Estimated by a model fitted to DFT

An In–Ti defect pair (In_Zr–Ti_Zr) in monoclinic zirconium(IV) oxide (P2_1/c) was studied in surrogate HSE06 (remark: shallow levels aren't counted), where its E(0/−1) - E_VBM equals 0.67 eV.
Within ML-HSE06, Nb on Hf's site next to Ta on Hf's site in HfO2 (Pca21) (remark: shallow levels aren't counted) is found to have an E(−6/−8) - E_VBM of 6.07 eV.
A Se–H defect pair (Se_O–H_i) in bixbyite yttrium sesquioxide was studied in surrogate HSE06 (remark: shallow levels aren't counted), where its E(+3/+1) - E_VBM equals 1.07 eV.
An In–Te defect pair (In_Al–Te_O) in sapphire (aluminum(III) oxide) was studied in ML-estimated HSE06 (remark: shallow levels aren't counted), where its E(+1/0) - E_VBM equals 2.17 eV.